Q: What does ML-r²SCAN with HSE06 band edges give for a substitutional N impurity at the S site in Ca$_{10}$P$_6$O$_{24}$S (space group P$\bar{3}$, trigonal) (under the most favorable growth conditions for the defect) (remark: further charges may be stable)?
A: The formation energy with the Fermi level at midgap is 1.78 eV.